Surrogate-model predictions

Calculations on Al on Zr's site next to As on Zr's site in monoclinic ZrO2 (P21/c) with surrogate HSE06 (remark: shallow levels aren't counted) yield a transition level below conduction band (0/-2) of 1.87 eV.

Calculations on Al on Si's site next to Ba on Si's site in HfSiO4 (I41/amd) with surrogate HSE06 (remark: shallow levels aren't counted) yield a transition level below conduction band (-2/-3) of 4.08 eV.

With ML-predicted HSE06, we obtain for a nearest-neighbor Ag_Si–P_Si pair in α-quartz SiO2 (P3221, No. 154) (remark: shallow levels aren't counted) a transition level below conduction band (+1/0) of 6.82 eV.

Calculations on a nearest-neighbor Al_Ga–Si_O pair in beta-Ga2O3 with estimated HSE06 (remark: shallow levels aren't counted) yield a transition level below conduction band (0/-1) of 0.6 eV.

With surrogate HSE06, we obtain for a nearest-neighbor Ga_N–Mg_Al pair in wurtzite AlN (P63mc, No. 186) (remark: shallow levels aren't counted) a transition level below conduction band (+1/0) of 3.39 eV.

With estimated HSE06, we obtain for a nearest-neighbor Ta_Y–Y_O pair in C-type Y2O3 (remark: shallow levels aren't counted) a transition level below conduction band (+2/+1) of 2.35 eV.

Calculations on a nearest-neighbor Al_C–Ga_C pair in cubic diamond (C) with ML-predicted HSE06 (remark: shallow levels aren't counted) yield a transition level below conduction band (+1/0) of 4.56 eV.

Calculations on a nearest-neighbor Cd_Si–K_i pair in ZrSiO4 (I41/amd, No. 141) with ML-predicted HSE06 (remark: shallow levels aren't counted) yield a transition level below conduction band (-1/-3) of 0.05 eV.

Calculations on a nearest-neighbor C_i–Fe_i pair in diamond cubic Si with ML-estimated HSE06 (remark: shallow levels aren't counted) yield a transition level below conduction band (0/-1) of 0.1 eV.

Calculations on a nearest-neighbor In_Zr–W_Zr pair in ordered Hf0.5Zr0.5O2 (Pc, No. 7) (ordered alloy structure) with ML-estimated HSE06 (remark: shallow levels aren't counted) yield a transition level below conduction band (+1/0) of 2.25 eV.

Calculations on a nearest-neighbor Si_As–Y_Ga pair in zinc-blende GaAs with estimated HSE06 (remark: shallow levels aren't counted) yield a transition level below conduction band (0/-1) of 1.11 eV.

Calculations on a nearest-neighbor Ga_N–Ta_Si pair in beta-Si3N4 (P63/m, No. 176) with ML-HSE06 (remark: shallow levels aren't counted) yield a transition level below conduction band (0/-1) of 1.98 eV.